Machine-learning estimates, not calculations

| Crystal | Case | Functional | Binding energy (positive if they attract) (Fermi level at mid-gap) [eV] |
|---|---|---|---|
| 4H-SiC | O atom occupying a C site paired with Sb substituting for Si | surrogate HSE06 | 0.42 |